Estimates for ideal, clean interfaces

| formula | method | ideal work of separation (W_sep) [J/m^2] |
|---|---|---|
| film of tetragonal BaNb7O9(001) on cubic NdB6(111) | estimated r²SCAN+rVV10 | 1.06 |